# A fitted model's guesses for real and hypothetical materials (not calculations)

compound & symmetry & system & functional & remark & result \\
\hline
Rh(110)/1L GaS junction & - & - & ML-r2SCAN+rVV10 with HSE06 band edges & this method failed a lab check & electron barrier 0.97 eV \\
triclinic gadolinium aluminum oxide (Gd$_3$AlO$_6$) & P-1 & (001) surface & ML-r²SCAN & - & surface energy 1.03 J/m2 \\